Estimated by a model fitted to DFT

When the Rh(111)–YTaO4(−111) interface is calculated with surrogate r2SCAN+rVV10 (remark: this method failed a lab check: a work of adhesion's change between two substrates), the ideal work of separation is 1.17 J m⁻². We ran surrogate r2SCAN+rVV10 on the I41/amd YSi2(103)/Fm-3m Rh(100) interface and found that its ideal work of separation is 5.22 J m⁻².